Estimated by a model fitted to DFT

When a tantalum nitride (10-10) [P-6m2]/cubic sodium bromide (110) stack is calculated with surrogate r²SCAN+rVV10 (remark: this method failed a lab check: work of separation), the separation work is 0.28 J/m2.
When a trigonal tantalum hemicarbide (0001)/hexagonal cadmium sulfide (10-10) stack is calculated with surrogate r²SCAN+rVV10 (remark: this method failed a lab check: work of separation), the separation work is 2.26 J/m2.
When the titanium nitride (001)/Sr-ended strontium hafnate (101) interface is calculated with surrogate r²SCAN+rVV10 (remark: this method failed a lab check: a work of adhesion's change between two substrates), the ideal work of separation (W_sep) is 1.05 J/m2.
We ran surrogate r²SCAN+rVV10 on I4/mcm CuAl2(110) on I-42m Cu2CdGeSe4(001) (remark: this method failed a lab check: work of separation) and found that its separation work is 0.98 J/m2.
When a tetragonal RuIn3(101)/cubic calcium oxide (100) stack is calculated with surrogate r²SCAN+rVV10, the separation work is 0.72 J/m2.
When an orthorhombic potassium triselenide (110)/cubic lead sulfide (111) stack is calculated with surrogate r²SCAN+rVV10, the separation work is 0.53 J/m2.
When a tetragonal Y2BiO2(001)/orthorhombic Bi2GeO5(110) stack is calculated with surrogate r²SCAN+rVV10 (remark: this method failed a lab check: work of separation), the separation work is 2.53 J/m2.
We ran surrogate r²SCAN+rVV10 on a cubic indium antimonide (100)/cubic rubidium calcium fluoride (100) stack and found that its separation work is 0.55 J/m2.
When a cubic TmIn3(110)/cubic rubidium iodide (110) stack is calculated with surrogate r²SCAN+rVV10 (remark: this method failed a lab check: work of separation), the separation work is 0.49 J/m2.
We ran surrogate r²SCAN+rVV10 on a tetragonal ditantalum silicide (101)/monoclinic tantalum oxynitride (100) stack (remark: this method failed a lab check: work of separation) and found that its separation work is 2.48 J/m2.
When a hexagonal erbium(0001)/tetragonal molybdenum disilicide (001) stack is calculated with surrogate r²SCAN+rVV10, the separation work is 3.82 J/m2.
When a cubic potassium zinc fluoride (100)/monoclinic lanthanum tantalate (001) stack is calculated with surrogate r²SCAN+rVV10, the separation work is 1.19 J/m2.
We ran surrogate r²SCAN+rVV10 on the aluminum(001)/niobium carbide (110) interface (remark: this method has passed no lab check, and failed one on pairs that react) and found that its ideal work of separation (W_sep) is 3.35 J/m2.
When a cubic TbZn(110)/orthorhombic scandium(III) sulfide (001) stack is calculated with surrogate r²SCAN+rVV10 (remark: this method failed a lab check: work of separation), the separation work is 1.84 J/m2.
When Re(0001) on B-ended YB2(0001) (aluminium diboride structure) is calculated with surrogate r²SCAN+rVV10 (remark: this method has passed no lab check, and failed one on pairs that react), the ideal work of separation (W_sep) is 6.2 J/m2.
We ran surrogate r²SCAN+rVV10 on a trigonal samarium oxysulfide (01-11)/orthorhombic cadmium diphosphide (100) stack and found that its separation work is 0.51 J/m2.